ML-r²SCAN+rVV10 predicts that orthorhombic La$_{4}$SiTe$_{3}$ (Cmmm, orthorhombic) has a shear modulus of 32.1 GPa.